Within ML-r2SCAN, Cs3KAu3Br in R-3m is found to have an estimated band-gap energy of 2.3 eV. Within ML-r2SCAN, the gallium aluminum nitride Ga3AlN3 in C2/m is found to have an estimated band-gap energy of 1.5 eV. Fe3CuAl6 intermetallic in P4/mmm was studied in ML-r2SCAN, where its estimated band-gap energy equals 0.0 eV. Li3La7Ge2Te6S2 in R3m was studied in ML-r2SCAN, where its estimated band-gap energy equals 0.2 eV.